Q: What does ML-r2SCAN give for the (001) surface of TbIrN in Cmcm?
A: The surface energy σ is 1.66 J/m2.

Task: estimate the ML-r2SCAN result for the (111) facet of orthorhombic cobalt triantimonide in Cmce.
Answer: surface energy σ 0.75 J/m2